{"compound": "La₃Co₂Ga₃", "space_group": "C2/m", "method": "ML-DFT-r2SCAN", "remark": "without LO-TO splitting", "highest Γ-point phonon frequency [cm-1]": 234}
{"compound": "Ca₄Bi₂S", "space_group": "I4₁/acd", "method": "ML-r²SCAN+rVV10", "remark": "without LO-TO splitting", "highest Γ-point phonon frequency [cm-1]": 360}
{"compound": "MgZn₇Te₈", "space_group": "P3m1", "method": "ML-r²SCAN+rVV10", "remark": "without LO-TO splitting", "highest Γ-point phonon frequency [cm-1]": 276}
{"compound": "BaHgSnS₄", "space_group": "Ama2", "method": "ML-r²SCAN+rVV10", "remark": "without LO-TO splitting", "highest Γ-point phonon frequency [cm-1]": 380}
{"compound": "ZnY₂O₄", "space_group": "I4̄2d", "method": "ML-DFT-r2SCAN", "remark": "without LO-TO splitting", "highest Γ-point phonon frequency [cm-1]": 609}
{"compound": "ScMnBiWO₆", "space_group": "P1", "method": "ML-r²SCAN+U", "remark": "without LO-TO splitting", "highest Γ-point phonon frequency [cm-1]": 759}
{"compound": "Ba₅Ti₂N₆", "space_group": "P1̄", "method": "ML-DFT-r2SCAN", "remark": "without LO-TO splitting", "highest Γ-point phonon frequency [cm-1]": 756}
{"compound": "Hf₂ZrC₃", "space_group": "P3̄m1", "method": "ML-DFT-r2SCAN", "remark": "without LO-TO splitting", "highest Γ-point phonon frequency [cm-1]": 662}
{"compound": "SrCd2(CO3)2F2", "space_group": "Cmcm", "method": "ML-DFT-r2SCAN", "remark": "without LO-TO splitting", "highest Γ-point phonon frequency [cm-1]": 1528}
{"compound": "Zn2Te3Mo2Se3", "space_group": "Fm-3m", "method": "ML-HSEsol", "remark": "without LO-TO splitting", "highest Γ-point phonon frequency [cm-1]": 282}
{"compound": "Cs₃HSe₂O₈ phase III", "method": "ML-DFT-r2SCAN", "remark": "without LO-TO splitting", "highest Γ-point phonon frequency [cm-1]": 1628}
{"compound": "Rb₃NpO₄(OH)₂·2H₂O", "space_group": "P2₁/c", "method": "ML-DFT-r2SCAN", "remark": "without LO-TO splitting", "highest Γ-point phonon frequency [cm-1]": 3626}
{"compound": "NbAl₃", "space_group": "Pmmn", "method": "ML-DFT-r2SCAN", "remark": "without LO-TO splitting", "highest Γ-point phonon frequency [cm-1]": 392}
{"compound": "Ba₅SrSn₂Sb₄", "space_group": "C2/m", "method": "ML-DFT-r2SCAN", "remark": "without LO-TO splitting", "highest Γ-point phonon frequency [cm-1]": 165}
{"compound": "CsAu₂Se₄O₁₁", "space_group": "P2₁/c", "method": "ML-DFT-r2SCAN", "remark": "without LO-TO splitting", "highest Γ-point phonon frequency [cm-1]": 859}
{"compound": "BaCuSi₂P₃", "space_group": "P2₁/m", "method": "ML-DFT-r2SCAN", "remark": "without LO-TO splitting", "highest Γ-point phonon frequency [cm-1]": 514}